orthorhombic manganese dioxide in Pnma, No. 62 | ML-r2SCAN+U and HSE06 | static dielectric constant κ 14
Ta2Nb3Ge3Au3O20 in C2/m | ML-r2SCAN | static dielectric constant κ 29
ScAl7O12 in R3c | ML-r2SCAN | static dielectric constant κ 11
orthorhombic iron(III) vanadate in Cmcm, No. 63 | ML-r2SCAN | static dielectric constant κ 16
monoclinic calcium zinc mercury selenide Ca3Zn6HgSe10 in P2_1, No. 4 | ML-r2SCANh | static dielectric constant κ 11
trigonal magnesium zinc arsenide MgZn2As2 in P-3m1, No. 164 | ML-r2SCAN | static dielectric constant κ 29
BaZn2(AsO4)2 in P21/c | ML-r2SCAN | static dielectric constant κ 8
rhombohedral potassium ferrite in R-3m, No. 166 | ML-r2SCAN | static dielectric constant κ 17
ZnHg2Te3 in Cc | ML-r2SCAN and r2SCAN+rVV10 | static dielectric constant κ 18
Mg2Sn3O8 in P212121 | ML-r2SCAN | static dielectric constant κ 9
monoclinic CuCdP2O7 in C2, No. 5 | ML-r2SCAN+U and HSE06 | static dielectric constant κ 9
orthorhombic barium lanthanum oxide BaLa2O4 in Aea2, No. 41 | ML-r2SCAN and r2SCAN+rVV10 | static dielectric constant κ 26